Ba2Ir2ZnGa in Ibam was studied in ML-r²SCAN, where its cohesive energy of the solid equals 4.15 eV/atom.

Within ML-r²SCAN, orthorhombic RuSi3 in Pmmm is found to have a cohesive energy of the solid of 5.29 eV/atom.

Within ML-r²SCAN, rhombohedral Zr2RuSb2 in R3m is found to have a cohesive energy of the solid of 5.32 eV/atom.

Ba3La6ZnAg6 in P63/mmc was studied in ML-r²SCAN, where its cohesive energy of the solid equals 3.21 eV/atom.

Within ML-r²SCAN, orthorhombic RaSrInSnH3Pd3 in Cmcm is found to have a cohesive energy of the solid of 3.35 eV/atom.

orthorhombic Na4SiO4 in Cmcm was studied in ML-r²SCAN, where its cohesive energy of the solid equals 4.48 eV/atom.

Mg3Sn8In in P3m1 was studied in ML-r²SCAN, where its cohesive energy of the solid equals 2.76 eV/atom.

tetragonal BaCo2O3 in I4_1/amd was studied in ML-r²SCAN, where its cohesive energy of the solid equals 4.96 eV/atom.

Within ML-r²SCAN, hexagonal Zr6IrBi2 in P-62m is found to have a cohesive energy of the solid of 5.67 eV/atom.

tetragonal Zn3Al2Se6 in P4/mmm was studied in ML-r²SCAN, where its cohesive energy of the solid equals 3.29 eV/atom.

Within ML-r²SCAN, monoclinic Ba2LiO2(BO3) in P2_1/m is found to have a cohesive energy of the solid of 5.52 eV/atom.

hexagonal CrCo7Si6Ni3 in P-6m2 was studied in ML-r²SCAN, where its cohesive energy of the solid equals 4.93 eV/atom.

Within ML-r²SCAN, hexagonal Tl3MnO4 in P6_3 is found to have a cohesive energy of the solid of 3.81 eV/atom.

Zr9Ga6Hg2Pt18Au in I4mm was studied in ML-r²SCAN, where its cohesive energy of the solid equals 5.84 eV/atom.

Within ML-r²SCAN+rVV10, hexagonal CoVSi2N4 in P6_3/mmc is found to have a cohesive energy of the solid of 5.81 eV/atom.

trigonal LiTl3Co2Cl8 in P-3m1 was studied in ML-r²SCAN+rVV10, where its cohesive energy of the solid equals 3.25 eV/atom.

Ca2Sc6Ta in P-62m was studied in ML-r²SCAN, where its cohesive energy of the solid equals 3.86 eV/atom.

Within ML-r²SCAN, tetragonal La5Al12 in I-4m2 is found to have a cohesive energy of the solid of 4.18 eV/atom.

Within ML-r²SCAN, monoclinic Y3V2N6 in Cm is found to have a cohesive energy of the solid of 6.14 eV/atom.

Within ML-r²SCAN, orthorhombic Cu2NiS3 in Imm2 is found to have a cohesive energy of the solid of 3.87 eV/atom.

cubic CuPdAgAu in F-43m was studied in ML-r²SCAN, where its cohesive energy of the solid equals 3.64 eV/atom.

Within ML-r²SCAN, tetragonal ZrTaAl2 in I4/m is found to have a cohesive energy of the solid of 5.61 eV/atom.

Within ML-r²SCAN+rVV10, tetragonal Ba4BiAs2 in I-42d is found to have a cohesive energy of the solid of 3.77 eV/atom.

Within ML-r²SCAN, GaMn4Se8 in P3m1 is found to have a cohesive energy of the solid of 3.47 eV/atom.